Properties predicted by machine learning for possibly hypothetical materials (not calculations)

| compound | symmetry | theory | valence-band Fröhlich constant |
|---|---|---|---|
| Ge2SiO6 | C2/c | ML-DFT (r2SCAN) | 5.6 |
| ZnGaON | Pmc2₁ | ML-DFT (r2SCAN) | 1.68 |
| CsAlGe2B2O9 | Fd-3m | ML-DFT (r2SCAN) | 5.5 |
| La₂Ag₃Po₂B₃O₁₃ | P1̄ | ML-DFT (r2SCAN) | 7.4 |
| Ho(OH)₂Cl | P2₁/m | ML-r2SCAN+rVV10 and r2SCAN | 4.3 |
| K₁₆NaLi₇B₈H₄₈ | C222₁ | ML-DFT (r2SCAN) | 11.3 |
| ZnNb₂S₄ | Pnnm | ML-DFT (r2SCAN) | 0.221 |
| Tb₂MgCrAgPb₂F₁₆ | P4₂nm | ML-DFT (r2SCAN) | 15.3 |
| RbK₃(NO₃)₄ | C2 | ML-DFT (r2SCAN) | 23.0 |
| Cs₂AgGaCl₆ | Pc | ML-r2SCAN+rVV10 and r2SCAN | 7.2 |
| MgZnIn₄Te₄S₄ | P1̄ | ML-r2SCAN+rVV10 and r2SCAN | 1.06 |
| Sr3Mg2Cu2As4 | P-3m1 | ML-DFT (r2SCAN) | 0.56 |
| GaPO3Se | P1 | ML-DFT (r2SCAN) | 4.2 |
| In2SnO5 | I41/amd | ML-DFT (r2SCAN) | 5.2 |
| ZnInGaTe₃S | P1 | ML-r2SCAN+rVV10 and r2SCAN | 0.60 |
| PuTeO₅ | C2/c | ML-DFT (r2SCAN) | 3.4 |
| Nd₂Cd₂GeO₇ | P4̄2₁m | ML-DFT (r2SCAN) | 5.5 |
| Li₂BaTe₂ | Pnma | ML-DFT (r2SCAN) | 2.09 |
| PbB₂S₄ | P2₁/c | ML-DFT (r2SCAN) | 2.83 |
| Cd₄TeOS₂ | I4̄2m | ML-r2SCAN+rVV10 and r2SCAN | 0.98 |
| GaYO₃ | C2/m | ML-DFT (r2SCAN) | 5.2 |
| ZnMoOC | Cmmm | ML-DFT (r2SCAN) | 0.81 |
| NaAlGe2O6 | C2/c | ML-DFT (r2SCAN) | 5.5 |
| BaZr3V7As2O20 | P1 | ML-DFT (r2SCAN) | 4.9 |